Estimated by a model fitted to DFT

3C-SiC (F-43m, cubic), vanadium diffusing interstitially, 1+ charge state by estimated HSE => migration barrier 2.41 eV
Ge, defect pair of a substitutional B atom and a substitutional Zn atom (BGe–ZnGe) by surrogate HSE => association energy (isolated defects minus complex) for B_Ge^{-} + Zn_Ge^{2-} → (B_Ge-Zn_Ge)^{3-} -0.6 eV